At the ML-r²SCAN level, NbRh6Al5 in Immm, #71 shows a bare intraband plasma frequency ħω_p of 3.5 eV.